Output of a DFT surrogate (not simulated directly):

1. Y3Al2Mg2 in No. 65: ML-r2SCAN plasma frequency ωp 3.00 eV
2. La2CuMgTe5 in No. 36: ML-r²SCAN+rVV10 plasma frequency ωp 1.71 eV
3. AsTiRh4 in No. 229: ML-r2SCAN plasma frequency ωp 3.81 eV
4. Pd3CuGa in No. 63: ML-r2SCAN plasma frequency ωp 5.69 eV
5. Ba3HfTl in No. 63: ML-r²SCAN+rVV10, from the Fermi surface average unscreened plasma frequency 1.87 eV
6. Mg5FeSi2Sb2 in No. 187: ML-r2SCAN plasma frequency ωp 2.40 eV
7. Zr2IrAl8 in No. 123: ML-r2SCAN plasma frequency ωp 4.83 eV
8. Hf2Ta2Al3Pd6Ru in No. 59: ML-r2SCAN plasma frequency ωp 3.51 eV
9. BaGaSi in No. 194: ML-r²SCAN, from the Fermi surface average unscreened plasma frequency 3.45 eV
10. Ba2Pt3ZnGa4 in P-4m2: ML-r2SCAN plasma frequency ωp 4.24 eV
11. Y2HfGa3CoCu4Ge2 in P3m1: ML-r2SCAN plasma frequency ωp 2.88 eV
12. CaMg3VCu4Ge5 in No. 194: ML-r2SCAN plasma frequency ωp 2.91 eV